Estimates from a network trained on simulations (not first-principles results).

We ran ML-DD-RSH-CAM on Cl vacancy in TlTeCl (Pnnm) (remark: further charges may be stable) and found that its transition level below conduction band (+1/0) is 0.67 eV.
We ran ML-r2SCAN with HSE06 band edges on substitutional titanium on the zinc site (Ti_Zn) in ZnSe (F-43m, no. 216) (remark: further charges may be stable) and found that its transition level below conduction band (+1/0) is 0.77 eV.
When As on S's site in RbLaSiS4 (P212121) is calculated with ML-HSE (remark: further charges may be stable), the transition level below conduction band (+1/0) is 2.37 eV.
When Ga vacancy in GaN (P63mc) is calculated with ML-HSE (remark: further charges may be stable), the transition level below conduction band (+1/0) is 1.85 eV.
When substitutional carbon on the arsenic site (C_As) in BaGe2As2 (P42mc, no. 105) is calculated with ML-r2SCAN+rVV10 with HSE06 band edges (remark: further charges may be stable), the transition level below conduction band (+1/0) is 0.84 eV.
We ran ML-DD-RSH-CAM on an oxygen vacancy (V_O) in AgInPo3O8 (P3m1, no. 156) (remark: further charges may be stable) and found that its transition level below conduction band (+1/0) is 1.46 eV.
When Cl on O's site in KTcO4 (I41/a) is calculated with ML-r2SCAN with HSE06 band edges (remark: further charges may be stable), the transition level below conduction band (+1/0) is 1.95 eV.
We ran ML-r2SCAN with HSE06 band edges on substitutional iron on the bismuth site (Fe_Bi) in Y3BiO7 (P-1, no. 2) (remark: further charges may be stable) and found that its transition level below conduction band (+1/0) is 2.42 eV.
When substitutional bromine on the tellurium site (Br_Te) in Nb2SiTe4 (P21/c, no. 14) is calculated with ML-r2SCAN+rVV10 with HSE06 band edges (remark: further charges may be stable), the transition level below conduction band (+1/0) is 0.11 eV.
When selenium on the silicon site (Se_Si) in SiSe2 (I-42d, no. 122) is calculated with ML-r2SCAN with HSE06 band edges (remark: further charges may be stable), the transition level below conduction band (+1/0) is 2.52 eV.
When a selenium interstitial (Se_i) in HgZnSe2 (I-42d, no. 122) is calculated with ML-r2SCAN with HSE06 band edges (remark: further charges may be stable), the transition level below conduction band (+1/0) is 0.58 eV.
We ran ML-HSE on substitutional nitrogen on the arsenic site (N_As) in LaAs2 (Cc, no. 9) (remark: further charges may be stable) and found that its transition level below conduction band (+1/0) is 0.78 eV.
We ran ML-HSE on Ga on Zn's site in Zn5Se4S (R3m) (remark: further charges may be stable) and found that its transition level below conduction band (+1/0) is 0.03 eV.
We ran ML-r2SCAN+rVV10 with HSE06 band edges on an aluminum interstitial (Al_i) in GaAlAs2 (I-42d, no. 122) (remark: further charges may be stable) and found that its transition level below conduction band (+1/0) is 0.06 eV.
We ran ML-r2SCAN with HSE06 band edges on hydrogen at an interstitial site (H_i) in AgCuO (I4/mmm, no. 139) (remark: further charges may be stable) and found that its transition level below conduction band (+1/0) is 0.65 eV.